Compound; Symmetry; Method; Remark; Result
amorphous Fe64Sr27La9 oxide; -; ML-r²SCAN with HSE06's shift; "a learned potential made the glass; this method failed a lab check"; predicted optical gap E_opt from Tauc extrapolation 4.2 eV
GeO₂–MgO–La₂O₃ glass (71.1 mol% GeO₂, 25.8 mol% MgO, 3.1 mol% La₂O₃); -; ML-DFT-r2SCAN; a learned potential made the glass; predicted band gap including tail states 3.5 eV
BaLa12O19; P63mc; ML-DFT-r2SCAN; -; hole effective mass 6 m0
Rb₂SiTe₂S; P1̄; ML-r²SCAN+rVV10; -; electron effective mass m* 1.2 m0
a-Hf₀.₈Ca₀.₂O₁.₈/MoS₂ monolayer; -; ML-r²SCAN with hybrid band edges; "a learned potential made the glass; this method failed a lab check"; conduction-edge offset (insulator relative to the semiconductor) 2.9 eV
AlFeF₆; R3̄; ML-DFT-r2SCAN; without LO-TO splitting; highest phonon wavenumber at q = 0 (without LO–TO splitting) 662 cm-1
TiGe₂(111)/LaScO₃(111) Schottky contact; -; ML-r²SCAN+rVV10 with HSE06 band edges; this method failed a lab check; n-type barrier height 2.6 eV
B₂O₃-Al₂O₃ glass (molar ratio 55:45); -; ML-r²SCAN+rVV10; a learned potential made the glass; mass per unit volume 2.4 g/cm^3
PdHg(101)/Ca₂Ga₂O₅(010) Schottky contact; -; ML-r²SCAN+rVV10 with HSE06 band edges; this method failed a lab check; n-type barrier height 1.5 eV
Pa3Te4; Im-3; ML-DFT-r2SCAN; -; B0 61 GPa
CaMg11Sc3In2Pt6; R3; ML-r²SCAN+rVV10; -; predicted bandgap energy 0.0 eV
S₅₇Zr₄₃ glass; -; ML-r²SCAN+rVV10; a learned potential made the glass; elastic modulus 93 GPa